Surrogate-model predictions

1. HfO2, Fe on the Hf site paired with a Hf vacancy in charge state 0, monoclinic: ML-predicted r2SCAN migration enthalpy 3.21 eV
2. β-Ga2O3, N on O's site next to Sn on Ga's site: surrogate HSE06 binding energy (positive if they attract) (N_O(-1) + Sn_Ga(+1) → N_O–Sn_Ga(0)) 0.77 eV
3. silicon, Cl interstitial in charge state -1: estimated HSE06 energy barrier for diffusion (excluding formation) 1.36 eV
4. 4H-SiC, interstitial nitrogen beside interstitial copper: ML-HSE06 association energy for Cu_i(+1) + N_i(+1) → Cu_i–N_i(+2) 0.25 eV
5. α-Al2O3, P occupying one Al site as a nearest neighbour of Ge occupying one Al site: ML-HSE06 (remark: shallow levels aren't counted) CBM-referenced depth of ε(-3/-5) 0.4 eV
6. wurtzite GaN, extra Li atom between lattice sites adjacent to Sr occupying one Ga site: estimated HSE06 binding energy for E_F pinned at the valence band's top 0.11 eV
7. monoclinic ZrO2, Sc on Zr's site next to Zn on Zr's site: surrogate HSE06 (remark: shallow levels aren't counted) -1/-3 thermodynamic level (from VBM) 1.59 eV
8. α-quartz SiO2, Lu substituting for Si and one Ga atom in place of a host Si atom on neighbouring sites: ML-HSE06 binding energy (positive if they attract) (Ga_Si(0) + Lu_Si(+1) → Ga_Si–Lu_Si(+1)) 1.13 eV